Estimates, from a fitted model

# ML-estimated thermal conductivity [W m⁻¹ K⁻¹]; ML-estimated bulk modulus [GPa]; ML-estimated rigidity [gigapascals]
Si3HoAs7Zn3 is 2.98 70 39
TlPb2Br5 (thallium dilead pentabromide) is 0.358 18.8 8
Bi2S is 0.88 45.6 18
KCaF3 (potassium calcium fluoride) is 4.44 50 28
RuSb0.76Ge1.14 is 4.74 139 76
Y2Te3 (yttrium sesquitelluride) is 1.69 39.1 22
Mn4NdSb12 is 2.38 63 38
Mo2GdNaO8 is 2.67 80 30
Ca3Sb3Ga is 1.48 41.3 24
MgGeAs2 (magnesium germanium arsenide) is 8.4 63 27
Mg0.76Ni0.24S (P63mc, hexagonal) is 2.99 68 35
In2Cs3As3 (P21/m, monoclinic) is 1.05 19.2 9
NiAs4Si3 is 7.3 88 46
GdGa3S6 is 1.20 56 26
BiPtSCl2 is 1.39 44.6 16
LaSbTe2O is 1.19 44.1 22